Se4O9 (C2/c) by ML-HSE06 -> heat of formation -0.53 eV/atom
I4/mmm Ba4Sb2O(001) on P63/mmc LaSeF(10-10) by ML-r2SCAN+rVV10 (remark: this method failed a lab check) -> W_sep 0.62 J/m^2
Be3SeTe2 (Immm), Se vacancy defect by ML-DD-RSH-CAM (remark: further charges may be stable) -> (+1/0) defect level above the top of the valence band 1.21 eV
MgRbGeAs2 (P-1), (110) surface plane, from the bulk band edges by ML-r2SCAN+rVV10 -> valence band maximum below the vacuum level 3.56 eV
Ag2GeTe2Se (Cmc21) by ML-r2SCAN+rVV10 -> valence-band hole effective mass 0.70 m_e
Rh(001) on VSi-ended V3Si(001) (A15 structure) by ML-r2SCAN+rVV10 (remark: this method failed a lab check) -> W_sep 5.70 J/m^2
SrCrVO5 (C2/c), (100) surface, from the bulk band edges by ML-HSE06 -> valence band maximum below the vacuum level 6.21 eV
Cd (0001)/WB (112) (α-MoB type) by ML-r2SCAN+rVV10 (remark: this method failed a lab check) -> W_sep 1.67 J/m^2
Ag21Sn16PdAu28 (Pm) by ML-r²SCAN -> shear modulus 21.7 GPa
Ga4GeO8 (C2/m) by ML-r2SCAN+U -> bulk modulus K 173 GPa
lithium calcium rhenium nitride Li3CaReN3 (R-3) by an ML model of an optimally tuned hybrid with spin-orbit coupling -> estimated energy gap 1.99 eV
Be2GeS4 (I-42m) by ML-HSE06 with spin-orbit coupling where it matters, over all directions -> average electron effective mass 0.58 m_e
ZnCdSe (Zn fraction 0.625)/InGaAs (In fraction 0.875) heterojunction on InP(001) by ML-HSE06 with spin–orbit coupling (remark: this method failed a lab check) -> ΔEc (second layer relative to the first layer) -0.51 eV
S0.35In0.31Te0.27Sb0.07 glass by ML-r2SCAN+rVV10 (remark: a learned potential made the glass) -> E-modulus 29.9 GPa
Te0.88Ge0.12 glass by ML-r2SCAN+D3 (remark: a learned potential made the glass) -> estimated bandgap without tail states 0.89 eV
CoV3O8 (P63mc) by ML-r2SCAN+U -> average electron effective mass 7.3 m_e
lanthanum niobium vanadium oxide La2Nb2VO10 (Pm) by ML-r²SCAN -> heat of formation -3.24 eV/atom
C7H3FIN (P-1) by ML-r2SCAN+rVV10 -> average electron effective mass 4.3 m_e
Ba-Ag compound BaAg35 (P-6m2) by ML-r²SCAN -> estimated energy gap 0.00 eV
Al19SbAs20 (I-4) by ML-r2SCANh -> estimated energy gap 0.86 eV
Mg2Sn3O8 (C2/m) by ML-HSE06 -> clamped-ion dielectric permittivity ε(∞) 3.31
BeCu2SiSe4 (I-42m), Fe-for-Be substitution by ML-r2SCAN with HSE06 band edges (remark: further charges may be stable) -> (+1/0) defect level above the top of the valence band 0.20 eV
CdAg2SiSe4 (I-42m), Ag on the Cd site, under the most favorable growth conditions for the defect by ML-r2SCAN+rVV10 with HSE06 band edges (remark: further charges may be stable) -> defect formation energy with EF halfway between the VBM and CBM 0.04 eV
YTaRhIrSb2 (I212121) by ML-r²SCAN -> valence-band hole effective mass 0.76 m_e
silver tantalum tungsten oxide Ag2TaWO6 (R-3) by ML-PBEsol -> room-temperature resistivity 21.4 micro-ohm cm
Mg0.25Zn0.75O/In0.125Al0.75Ga0.125N on Mg0.125Zn0.875O(0001) by ML-HSE06 with spin–orbit coupling (remark: this method failed a lab check) -> ΔEv (first layer relative to the second layer) 0.17 eV
CuAu3Zn2 (Cmmm), (110) surface by ML-r²SCAN -> workfunction 4.64 eV
silicon magnesium oxynitride glass (Si0.91Mg0.09O1.228N0.454) by ML-r²SCAN (remark: a learned potential made the glass) -> estimated Eg (with band tails) 3.75 eV
ZnTi2ZrSeO9 (P3) by ML-HSE06 -> static relative permittivity 31.3
Au2Cs2SeS (Amm2) by ML-HSE06 -> estimated energy gap 2.82 eV
amorphous Hf15P8S77 by ML-r2SCAN with HSE06's shift (remark: a learned potential made the glass; this method failed a lab check) -> estimated Tauc band gap 2.45 eV
BL Hg3In2S6 by ML-r2SCAN+rVV10 (remark: this method failed a lab check) -> work of separation W_sep 0.443 J/m^2